Estimates for ideal, clean interfaces

P63/mmc Tl(0001) on I4/mcm Hf2Si(211) by ML-r2SCAN+rVV10 → separation work 1.77 J/m2
P$\bar{6}$2m TaN(11$\bar{2}$0)/P$\bar{3}$m1 Ta$_2$C(01$\bar{1}$1) interface by ML-r2SCAN+rVV10 → separation work 3.8 J/m2
Fm$\bar{3}$m ThN(100)/I4$_1$/a CaWO$_4$(001) interface by ML-r2SCAN+rVV10 (remark: this method failed a lab check: work of separation) → separation work 2.24 J/m2
C222$_1$ Y$_3$TaO$_7$(010)/I$\bar{4}$ Cu$_2$ZnSnS$_4$(001) interface by ML-r2SCAN+rVV10 → separation work 1.4 J/m2
Sc(0001) coating on Mo$_2$C(111) by ML-r2SCAN+rVV10 (remark: this method has passed no lab check, and failed one on pairs that react) → ideal work of separation (W$_{sep}$) 3.91 J/m2
BaNiO3(10-10) (P63/mmc) covered by CuAu3(110) (Pm-3m) by ML-r2SCAN+rVV10 (remark: this method failed a lab check: work of separation) → separation work 1.04 J/m2
P43212 Y2Ge2O7(001) on Fm-3m NaH(100) by ML-r2SCAN+rVV10 → separation work 0.89 J/m2
Fm$\bar{3}$m MnO(100)/Fm$\bar{3}$m LiBr(100) interface by ML-r2SCAN+rVV10 → separation work 0.45 J/m2
Pnma PtGe(001) on P4/mmm MnPd(001) by ML-r2SCAN+rVV10 → separation work 2.86 J/m2
I$\bar{4}$2m Cu$_2$CdGeTe$_4$(110)/R$\bar{3}$m Ca$_2$AsI(10$\bar{1}$4) interface by ML-r2SCAN+rVV10 → separation work 0.66 J/m2
I-42d CuInTe2(110) on P-3m1 Mg3Nb6O11(11-20) by ML-r2SCAN+rVV10 → separation work 1.36 J/m2
Pmmn Ag$_3$Sn(100)/Fm$\bar{3}$m Au(110) interface by ML-r2SCAN+rVV10 → separation work 2.08 J/m2
Fm$\bar{3}$m Rh(111)/C2/c Ta$_2$O$_5$(100) interface by ML-r2SCAN+rVV10 (remark: this method failed a lab check: work of separation) → separation work 1.56 J/m2
R$\bar{3}$m Bi(0001)/Cmcm ZrTe$_5$(010) interface by ML-r2SCAN+rVV10 → separation work 0.31 J/m2
Pnma Bi$_2$S$_3$(100)/Fm$\bar{3}$m Li$_3$Sb(110) interface by ML-r2SCAN+rVV10 → separation work 0.62 J/m2
P$\bar{3}$m1 SnSe$_2$(0001)/C2/c PrNbO$_4$(22$\bar{1}$) interface by ML-r2SCAN+rVV10 → separation work 0.48 J/m2